Estimated by a model fitted to DFT

At the estimated r2SCAN+rVV10 level, the PdSi(011) (MnP structure)/Tl(0001) interface (remark: this method has passed no lab check, and failed one on pairs that react) shows a W_sep of 1.4 J/m2. According to estimated r2SCAN+rVV10, a film of CsF(100) [Fm3̄m] on Cu₂ZnSnSe₄(100) [I4̄] has a W_sep of 0.2 J/m2. At the estimated r2SCAN+rVV10 level, a film of Sr₂SnS₄(010) [Ama2] on As₂S₃(010) [P2₁/c] shows a W_sep of 0.4 J/m2. At the estimated r2SCAN+rVV10 level, a film of NbAs₂(201̄) [C2/m] on Zr₅Si₃(101̄0) [P6₃/mcm] shows a W_sep of 3.6 J/m2. At the estimated r2SCAN+rVV10 level, a film of Zn₂PN₃(100) [Cmc2₁] on Ba₂PbO₄(110) [I4/mmm] shows a W_sep of 1.2 J/m2. According to estimated r2SCAN+rVV10, a film of AlP(100) [F4̄3m] on RuSi(100) [P2₁3] has a W_sep of 2.6 J/m2. According to estimated r2SCAN+rVV10, a film of Ru₂B₃(101̄2) [P6₃/mmc] on InGaO₃(0001) [P6₃/mmc] (remark: this method failed a lab check: work of separation) has a W_sep of 2.3 J/m2. According to estimated r2SCAN+rVV10, P-3m1 Sc2C(0001) on P213 RhSi(100) has a W_sep of 3.5 J/m2. According to estimated r2SCAN+rVV10, a film of PdSb₂(100) [Pa3̄] on NdPt₂(111) [Fd3̄m] has a W_sep of 2.3 J/m2. At the estimated r2SCAN+rVV10 level, a film of TaMoN(001) [P4/nmm] on Co₂FeAl(111) [Fm3̄m] shows a W_sep of 2.5 J/m2. At the estimated r2SCAN+rVV10 level, P63/mmc ZrNi3(10-10) on P2/c LuTaO4(11-1) (remark: this method failed a lab check: work of separation) shows a W_sep of 1.4 J/m2. At the estimated r2SCAN+rVV10 level, a film of TiC(100) [Fm3̄m] on PbS(100) [Fm3̄m] (remark: this method failed a lab check: work of separation) shows a W_sep of 0.8 J/m2. At the estimated r2SCAN+rVV10 level, a film of MnAs(101̄0) [P6₃/mmc] on ZrSi₂(021) [Cmcm] shows a W_sep of 1.9 J/m2. According to estimated r2SCAN+rVV10, a film of Ta₂GaC(0001) [P6₃/mmc] on ScSi(010) [Cmcm] has a W_sep of 3.2 J/m2. At the estimated r2SCAN+rVV10 level, a film of Ag₂SiS₃(101̄) [P2₁/c] on ScAl₃C₃(0001) [P6₃/mmc] shows a W_sep of 1.5 J/m2. At the estimated r2SCAN+rVV10 level, a film of Ca₂ZnN₂(001) [I4/mmm] on Ca₂Ta₂O₇(100) [Fd3̄m] shows a W_sep of 1.6 J/m2. According to estimated r2SCAN+rVV10, a film of HfC(100) [Fm3̄m] on TiSi₂(111) [Fddd] has a W_sep of 2.4 J/m2. According to estimated r2SCAN+rVV10, Pb(111) on KBr(001) (rock salt structure) (remark: this method failed a lab check: a work of adhesion's change between two substrates) has a W_sep of 0.3 J/m2. According to estimated r2SCAN+rVV10, a film of TmAu(100) [Pm3̄m] on Co₂MnSi(111) [Fm3̄m] has a W_sep of 3.9 J/m2. According to estimated r2SCAN+rVV10, I41/a SrWO4(112) on P-3m1 Nd2O2S(0001) has a W_sep of 1.1 J/m2. According to estimated r2SCAN+rVV10, a film of HfGe₂(010) [Cmcm] on In₆S₇(001) [P2₁/m] (remark: this method failed a lab check: work of separation) has a W_sep of 1.4 J/m2. According to estimated r2SCAN+rVV10, a film of Ni(111) [Fm3̄m] on ZrC(100) [Fm3̄m] has a W_sep of 2.9 J/m2. According to estimated r2SCAN+rVV10, a film of Na(100) [Im3̄m] on Nb₆C₅(021) [C2/m] has a W_sep of 1.4 J/m2. At the estimated r2SCAN+rVV10 level, a film of CaZn₂P₂(0001) [P3̄m1] on Cu₂S(102) [P4₃2₁2] shows a W_sep of 1 J/m2. At the estimated r2SCAN+rVV10 level, a film of TmIn₃(111) [Pm3̄m] on NiSb₂(010) [Pnnm] shows a W_sep of 1.4 J/m2. According to estimated r2SCAN+rVV10, Cmcm BaPd(010) on Fm-3m CrN(100) (remark: this method failed a lab check: work of separation) has a W_sep of 1.2 J/m2. At the estimated r2SCAN+rVV10 level, a film of TiTc(110) [Pm3̄m] on Mo(111) [Im3̄m] shows a W_sep of 4.6 J/m2. According to estimated r2SCAN+rVV10, a film of Nb₂C(100) [Pnma] on Ba₂TiSi₂O₈(110) [P4bm] (remark: this method failed a lab check: work of separation) has a W_sep of 2.4 J/m2. At the estimated r2SCAN+rVV10 level, Im-3m Ta(110) on Fm-3m RbBr(100) (remark: this method failed a lab check: work of separation) shows a W_sep of 0.4 J/m2. At the estimated r2SCAN+rVV10 level, a film of Cd(0001) [P6₃/mmc] on RbSmSe₂(101̄4) [R3̄m] (remark: this method failed a lab check: work of separation) shows a W_sep of 0.5 J/m2. According to estimated r2SCAN+rVV10, a film of HfH₂(101) [I4/mmm] on MnF₂(101) [P4₂/mnm] (remark: this method failed a lab check: work of separation) has a W_sep of 1.6 J/m2. According to estimated r2SCAN+rVV10, a film of Al(110) [Fm3̄m] on Ca₃WO₆(101̄) [P2₁/c] (remark: this method failed a lab check: work of separation) has a W_sep of 1.6 J/m2.